# Values estimated by a neural network for possibly hypothetical materials (not first-principles results)

ML-r2SCAN meta-GGA run on cubic SiY3 in Pm-3n finished: interband ε2 at 0.75 eV = 39.9
ML-r2SCAN meta-GGA run on trigonal CsMo2O8Sc in P-3m1 finished: ab-plane effective electron mass = 1.03 m₀